Approximate values from a learned model for possibly hypothetical materials (not simulated directly)

NaBTeO5 (#14)
functional: ML-r2SCAN meta-GGA
electronic permittivity by r2SCAN: 3.19

amorphous Hf88N12 oxide
functional: ML-r²SCAN+rVV10
remark: a learned potential made the glass
Young's modulus: 147 GPa

amorphous As19S23Sb9Te49
functional: ML-HSE06 hybrid DFT
remark: a learned potential made the glass
predicted gap without tail states: 1.46 eV

Ti2C(100) deposited on LaYO3(001)
functional: ML-r²SCAN+rVV10 with HSE06 band edges
remark: this method failed a lab check
electron barrier: 2.38 eV

YS/AlGaN2(10-10) stack
functional: ML-r²SCAN with HSE06 band edges
remark: this method failed a lab check
electron barrier: 1.65 eV

Ni(001) on Bi2O3(010)
functional: ML-r²SCAN+rVV10 with HSE06 band edges
electron barrier: 1.26 eV

Cu2ZnGeS4(110) covered by GaAs(100)
functional: ML-r²SCAN+rVV10
remark: this method failed a lab check
work of separation: 1.16 J/m²

tetragonal BaTiO3(110) covered by MgAg(100), fit 2
functional: ML-r²SCAN+rVV10
remark: this method failed a lab check
work of separation: 1.47 J/m²

amorphous Si0.65Y0.19Al0.16O1.825
functional: ML-r2SCAN meta-GGA
remark: a learned potential made the glass
formation energy: -3.11 eV/atom

amorphous Si76Ta20Mg4 oxide
functional: an ML model of a learned potential
density: 3.21 g/cm³

Ga2Ti2O7 (gallium titanium oxide) (#15)
functional: ML-r2SCAN meta-GGA
hole mass: 3.6 m_e

Sr-Mg-Zn compound SrMg6Zn3 (#12)
functional: ML-DFT (PBEsol)
bulk modulus: 40.9 GPa